Estimates for ideal, clean interfaces

Formula; Functional; Remark; Work of separation per unit area [J/m²]
R-3m HgIn(10-14) on Pnma Li3PO4(100); ML-predicted r2SCAN+rVV10; this method failed a lab check: work of separation; 0.37